tetragonal RhTi$_2$Y$_2$ (No. 127) by ML-r2SCAN meta-GGA => formation energy -0.3 eV per atom